Compound & Symmetry & System & Functional & Remark & Result \\
\hline
amorphous Te60La40 oxide & - & - & ML-r2SCAN+rVV10 & a learned potential made the glass & E 46.4 GPa \\
melt-quenched amorphous Co$_{0.75}$Ta$_{0.21}$Fe$_{0.04}$ & - & - & ML-r2SCAN & a learned potential made the glass & density (d) 11.41 g/cm3 \\
C9H14Br2O2 & P-1 & Cr on H's site & ML-r2SCAN with HSE06 band edges & further charges may be stable & transition level ε(1+/0) measured from the VBM 2.02 eV \\
Al$_{3}$Ti(PO$_{4}$)$_{6}$ & R3, rhombohedral & - & ML-r2SCAN+U & - & free-carrier plasma frequency 0.37 eV \\
bilayer of AgTe & - & - & ML-r2SCAN+rVV10 & this method failed a lab check & interfacial work of separation 0.366 J m⁻² \\
InSiSnN$_{3}$ & Pnma, orthorhombic & - & ML-r2SCAN & - & direction-averaged phonon thermal conductivity of the isotopically pure crystal at 300 K from the Boltzmann transport equation with r2SCAN 10.0 W/mK \\
Al$_{6}$ON$_{5}$Cl & Cc, monoclinic & (010) surface plane & an ML model of the study of adsorption in HSE06 (starting from r2SCAN's structures) & - & E$_{ads}$ of OH (HSE06) -0.25 eV \\
CsIr$_{2}$Al$_{9}$ & P6/mmm, hexagonal & - & ML-r2SCAN & - & room-temperature resistivity 24.1 μΩ cm \\
lithium scandium tetrafluoride & Pbcn, orthorhombic & - & ML-r2SCAN & - & static dielectric constant κ 8.9 \\
monolayer WSSe (S side down) on Hf(0001) & - & - & ML-r2SCAN+rVV10 & - & unrelaxed work of separation W$_{sep}$ 2.71 J m⁻² \\
C$_{12}$H$_{12}$BrPSe & P$\bar{1}$, triclinic & - & ML-r2SCAN+rVV10 & - & effective mass of electrons 4.3 mₑ \\
RuAl(110)/1L BiOCl & - & - & ML-r2SCAN+rVV10 & - & unrelaxed work of separation W$_{sep}$ 0.52 J m⁻² \\
MgCaSe$_{2}$ & P3m1, trigonal & - & ML-r2SCAN and r2SCAN+rVV10 & - & electronic dielectric constant 4.57 \\
Cs$_{3}$CrS$_{4}$ & R3m, rhombohedral & (0001) surface plane & ML-r2SCAN & - & NH$_{3}$ adsorption energy using the regularized-restored SCAN (r²SCAN) functional -0.60 eV \\
ZnPdS$_{2}$ & Imma, orthorhombic & neutral S vacancy defect ($\mathrm{Vac_{S}}$), S-rich conditions & ML-r2SCAN & - & formation energy 2.68 eV \\
RuZnSn & I4/mmm & - & ML-HSE06 & - & predicted band gap 0.00 eV \\
BiSeAt & P3m1 & - & ML-r2SCAN+rVV10 & - & hole effective mass 0.68 mₑ \\
AgCdAlTe$_{3}$ & Cm, monoclinic & Mg dopant on an Al site ($\mathrm{Mg_{Al}}$) & ML-r2SCAN+rVV10 with HSE06 band edges & further charges may be stable & transition level ε(1+/0) measured from the VBM 0.01 eV \\
MgZrPt2Zn2 & P-3m1 & - & ML-r2SCAN & - & free-carrier plasma frequency 5.50 eV \\
PaTcGe & Pnma, orthorhombic & - & ML-r2SCAN & - & modulus of rigidity 52 GPa \\
Ga$_{2}$ZrO$_{5}$ & Pnma, orthorhombic & - & ML-G0W0 with spin-orbit coupling & - & predicted band gap 4.99 eV \\
BaAg2SnGe & P4/nmm & - & ML-r2SCAN & - & room-temperature resistivity 21.5 μΩ cm \\
Rb$_{2}$MgCrF$_{6}$ & I4/mmm, tetragonal & - & ML-HSE06 & - & predicted band gap 3.97 eV \\
AlGaN$_{2}$(10$\bar{1}$0)/LaS interface & - & - & ML-r2SCAN with HSE06 band edges & this method failed a lab check & Schottky barrier height for electrons 1.54 eV \\